Task: estimate the ML-HSE06 + spin-orbit coupling result for the junction between GaSb and In0.0625Ga0.9375As0.4375Sb0.5625, coherently strained to (001)-oriented InP (remark: this method failed a lab check).
Answer: conduction band offset Ec(second layer) − Ec(first layer) -0.40 eV

Task: estimate the ML-r2SCAN with HSE06's shift result for melt-quenched amorphous As44Sb26Te20Se10 (at.%) (remark: a learned potential made the glass; this method failed a lab check).
Answer: predicted band gap energy by the Tauc method 0.57 eV

Q: What does an ML model of a dielectric-dependent hybrid + spin-orbit coupling give for the junction between KTa0.25Nb0.75O3 and Y0.5Bi0.5Al0.25Sc0.75O3, coherently strained to (001)-oriented KTa0.5Nb0.5O3 (remark: this method failed a lab check)?
A: The conduction band offset Ec(second layer) − Ec(first layer) is 1.92 eV.

Q: What does ML-r2SCAN meta-GGA give for a (110)-oriented Y5In6Pd3Pt9Rh surface (space group Cmmm)?
A: The electron work function is 4.08 eV.